Surrogate-model predictions

{"compound": "4H-SiC", "space_group": "P63mc", "system": "Sc on Si's site next to vanadium (V, which isn't a vacancy) on C's site", "method": "ML-estimated HSE06 hybrid DFT", "E_bind (isolated defects minus complex) for Sc_Si^0 + vanadium_C^+ -> (Sc_Si–vanadium_C)^+ [eV]": 1.48}
{"compound": "alpha-GaN", "system": "Li at an interstitial site complexed with H at an interstitial site (Li_i–H_i)", "method": "surrogate HSE06 hybrid DFT", "E_bind (isolated defects minus complex) for H_i^+ + Li_i^+ -> (H_i–Li_i)^2+ [eV]": -0.23}
{"compound": "bixbyite O3Y2", "system": "Fe substitutional on Y complexed with a Ca substitutional on Y (Fe_Y–Ca_Y)", "method": "ML-estimated HSE06 hybrid DFT", "E_bind (isolated defects minus complex) for Ca_Y^- + Fe_Y^+ -> (Ca_Y–Fe_Y)^0 [eV]": 0.49}
{"compound": "monoclinic O2Zr", "space_group": "P21/c", "system": "W substitutional on Zr complexed with a Sc substitutional on Zr (W_Zr–Sc_Zr)", "method": "estimated HSE06 hybrid DFT", "E_bind (isolated defects minus complex) for neutral defects [eV]": 3.23}
{"compound": "diamond cubic Si", "system": "substitutional Lu impurity complexed with a substitutional B impurity (Lu_Si–B_Si)", "method": "estimated HSE06 hybrid DFT", "remark": "shallow levels aren't counted", "double acceptor level (2-/-) above Ev [eV]": 1.02}
{"compound": "α-Al2O3", "space_group": "R-3c", "system": "Cl on O's site next to W on Al's site", "method": "ML-estimated HSE06 hybrid DFT", "E_bind (isolated defects minus complex) for Cl_O^+ + W_Al^0 -> (Cl_O–W_Al)^+ [eV]": 0.45}
{"compound": "A-La2O3", "system": "Si substitutional on La complexed with a B substitutional on La (Si_La–B_La)", "method": "ML-predicted HSE06 hybrid DFT", "E_bind (isolated defects minus complex) for B_La^0 + Si_La^- -> (B_La–Si_La)^- [eV]": 0.89}
{"compound": "α-quartz SiO2", "space_group": "P3221", "system": "Be on Si's site next to Sn on Si's site", "method": "ML-estimated HSE06 hybrid DFT", "remark": "shallow levels aren't counted", "donor level (0/+) above Ev [eV]": 0.2}
{"compound": "C", "space_group": "Fd-3m", "system": "H at an interstitial site complexed with a substitutional vanadium impurity", "method": "ML-HSE06 hybrid DFT", "remark": "shallow levels aren't counted", "double donor level (+/2+) above Ev [eV]": 0.7}
{"compound": "rutile O2Sn", "system": "F at an interstitial site complexed with an As substitutional on O (F_i–As_O)", "method": "ML-HSE06 hybrid DFT", "remark": "shallow levels aren't counted", "transition level (4+/5+) above Ev [eV]": 0.19}
{"compound": "β-Ga2O3", "space_group": "C2/m", "system": "Sr on Ga's site next to interstitial Ni", "method": "surrogate HSE06 hybrid DFT", "E_bind (isolated defects minus complex) for Sr_Ga^- + Ni_i^2+ -> (Sr_Ga–Ni_i)^+ [eV]": 1.08}
{"compound": "rhombohedral perovskite AlLaO3", "system": "W substitutional on Al complexed with a Ge substitutional on La (W_Al–Ge_La)", "method": "estimated HSE06 hybrid DFT", "E_bind (isolated defects minus complex) for Fermi energy at mid-gap [eV]": 0.23}
{"compound": "monoclinic HfO2", "system": "H at an interstitial site complexed with Co at an interstitial site (H_i–Co_i)", "method": "estimated HSE06 hybrid DFT", "E_bind (isolated defects minus complex) for neutral defects [eV]": 2.18}
{"compound": "h-BN", "space_group": "P63/mmc", "system": "W on B's site next to a vacancy of B", "method": "ML-HSE06 hybrid DFT", "remark": "shallow levels aren't counted", "donor level (0/+) above Ev [eV]": 1.96}
{"compound": "bixbyite In2O3", "space_group": "Ia-3", "system": "S substitutional on O complexed with a Lu substitutional on In (S_O–Lu_In)", "method": "estimated HSE06 hybrid DFT", "E_bind (isolated defects minus complex) for Lu_In^0 + S_O^2+ -> (Lu_In–S_O)^2+ [eV]": 0}
{"compound": "indium gallium zinc oxide InGaZnO4", "space_group": "P2/m", "system": "Mg substitutional on Ga complexed with a Ge substitutional on Ga (Mg_Ga–Ge_Ga), ordered alloy", "method": "ML-estimated HSE06 hybrid DFT", "E_bind (isolated defects minus complex) for Fermi energy at the valence band edge [eV]": 0.05}
{"compound": "wurtzite BeO", "system": "migration of the W_Be–V_Be pair, q = +2", "method": "ML-HSE06 hybrid DFT", "migration barrier [eV]": 2.92}
{"compound": "hafnium zirconium oxide HfZrO4", "space_group": "Pc", "system": "Y substitutional on Zr complexed with a Ge substitutional on Zr (Y_Zr–Ge_Zr), ordered alloy", "method": "estimated HSE06 hybrid DFT", "remark": "shallow levels aren't counted", "transition level (3-/-) below Ec [eV]": 1.22}
{"compound": "α-OSn", "space_group": "P4/nmm", "system": "Zr substitutional on Sn complexed with a C substitutional on O (Zr_Sn–C_O)", "method": "ML-predicted HSE06 hybrid DFT", "E_bind (isolated defects minus complex) for C_O^0 + Zr_Sn^0 -> (C_O–Zr_Sn)^0 [eV]": 0.01}
{"compound": "beta-N4Si3", "space_group": "P63/m", "system": "N monovacancy complexed with an Y substitutional on Si (V_N–Y_Si)", "method": "ML-predicted HSE06 hybrid DFT", "remark": "shallow levels aren't counted", "triple acceptor level (3-/2-) above Ev [eV]": 5.76}
{"compound": "zinc-blende AsGa", "system": "interstitial C diffusion, q = +2", "method": "ML-predicted r2SCAN meta-GGA", "migration barrier [eV]": 0.97}
{"compound": "tetragonal SrTiO3", "space_group": "I4/mcm", "system": "C on O's site next to F on O's site", "method": "ML-estimated HSE06 hybrid DFT", "E_bind (isolated defects minus complex) for Fermi energy at the conduction band edge [eV]": 0.05}
{"compound": "wurtzite AlN", "space_group": "P63mc", "system": "N monovacancy complexed with a Cl substitutional on N (V_N–Cl_N)", "method": "estimated HSE06 hybrid DFT", "E_bind (isolated defects minus complex) for neutral defects [eV]": 2.34}
{"compound": "HfO4Si", "space_group": "I41/amd", "system": "Ga substitutional on Hf complexed with a Be substitutional on Hf (Ga_Hf–Be_Hf)", "method": "estimated HSE06 hybrid DFT", "E_bind (isolated defects minus complex) for Be_Hf^2- + Ga_Hf^- -> (Be_Hf–Ga_Hf)^3- [eV]": -0.39}
{"compound": "fluorite-type NiSi2", "system": "migration of the Lu_Ni–V_Ni pair", "method": "ML-estimated r2SCAN meta-GGA", "migration barrier [eV]": 3.23}
{"compound": "cubic InP", "space_group": "F-43m", "system": "N substitutional on P complexed with a Hf substitutional on In (N_P–Hf_In)", "method": "surrogate HSE06 hybrid DFT", "E_bind (isolated defects minus complex) for Hf_In^+ + N_P^0 -> (Hf_In–N_P)^+ [eV]": 0.05}
{"compound": "bixbyite O3Sc2", "system": "interstitial Mn diffusion, q = +1", "method": "surrogate r2SCAN meta-GGA", "migration barrier [eV]": 0.97}
{"compound": "zinc-blende SZn", "system": "interstitial W diffusion, q = +2", "method": "estimated r2SCAN meta-GGA", "migration barrier [eV]": 1.24}
{"compound": "zinc-blende AlAs", "space_group": "F-43m", "system": "vacancy of Al next to a vacancy of Al", "method": "surrogate HSE06 hybrid DFT", "E_bind (isolated defects minus complex) for V_Al^- + V_Al^0 -> (V_Al–V_Al)^- [eV]": 0.96}
{"compound": "zinc-blende GeSi", "system": "H at an interstitial site complexed with a Be substitutional on Ge (H_i–Be_Ge), ordered alloy", "method": "ML-predicted HSE06 hybrid DFT", "E_bind (isolated defects minus complex) for Be_Ge^2- + H_i^+ -> (Be_Ge–H_i)^- [eV]": 1.28}
{"compound": "wurtzite OZn", "space_group": "P63mc", "system": "Zn self-interstitial complexed with Be at an interstitial site (Zn_i–Be_i)", "method": "estimated HSE06 hybrid DFT", "E_bind (isolated defects minus complex) for Be_i^2+ + Zn_i^2+ + 2 e⁻ -> (Be_i–Zn_i)^2+ [eV]": -0.55}
{"compound": "magnesium oxide MgO", "space_group": "Fm-3m", "system": "Li substitutional on Mg complexed with a C substitutional on Mg (Li_Mg–C_Mg)", "method": "ML-predicted HSE06 hybrid DFT", "E_bind (isolated defects minus complex) for C_Mg^2- + Li_Mg^- -> (C_Mg–Li_Mg)^3- [eV]": -0.28}